crystal	space group	case	method	remark	result
(10-12) Sc2KSe surface	P63/mmc, no. 194	-	ML-r²SCAN+rVV10	-	E_vac − EF 2.70 eV
non-crystalline ZrLaOxNy (Zr:La = 65:35, O:N = 91:9)	-	-	ML-r²SCAN+rVV10	a learned potential made the glass	Young's modulus 111 GPa
non-crystalline Ge0.17Si0.09As0.32Te0.42	-	-	ML-r²SCAN+D3	a learned potential made the glass	predicted bandgap without tail states 1.11 eV
Ca0.5Pb0.5GeO3/Sr0.5Ca0.5HfO3 interface, pseudomorphic on PbHf0.75Sn0.25O3(001)	-	-	an ML model of a dielectric-dependent hybrid + spin-orbit coupling	this method failed a lab check	VBO (Ca0.5Pb0.5GeO3 relative to Sr0.5Ca0.5HfO3) 1.27 eV
ordered Ga0.75Al0.25P	P-43m, no. 215	magnesium substitutional on gallium (MgGa)	ML-r²SCAN with HSE06 band edges	further charges may be stable	(0/-1) level relative to the valence band maximum 0.06 eV
(101) Ba2InTe2Rh surface	P-1, no. 2	-	ML-r²SCAN+rVV10	-	surface formation energy 0.54 J/m^2
NdSeAt	Pmmn, no. 59	-	ML-r²SCAN+rVV10	-	hole eff. mass 0.73 mₑ
MgRh/GaSb(110)	-	-	ML-r²SCAN with HSE06 band edges	this method failed a lab check	ΦBn 0.40 eV
Cs2Li4SbAs	Pmm2	As vacancy	ML-DD-RSH-CAM	further charges may be stable	(+1/0) level relative to the valence band maximum 1.68 eV
B18H12N4	P-1, no. 2	-	ML-r²SCAN+rVV10	-	electron effective mass 3.9 mₑ
Ca2La5Co2RuO14	P-1, no. 2	-	ML-r2SCAN	-	electron effective mass 10.5 mₑ
C6H6GdFO2	P21/c, no. 14	-	ML-r²SCAN+rVV10	-	electron effective mass 12.6 mₑ